Machine-learning estimates, not calculations

Fd-3m HfW2(100) on Pm-3n Mo3Si(100) by ML-r²SCAN+rVV10 => work of separation 5.49 J/m2
VB2(10-12) (P6/mmm) deposited on BN(100) (F-43m) by ML-r²SCAN+rVV10 (remark: this method failed a lab check: work of separation) => work of separation 3.2 J/m2
Ag(100) (Fm-3m) deposited on Hf3AlN(021) (Cmcm) by ML-r²SCAN+rVV10 => work of separation 2.96 J/m2
NiAs(10-11) (P6_3/mmc) deposited on NbAs(103) (I4_1md) by ML-r²SCAN+rVV10 => work of separation 1.92 J/m2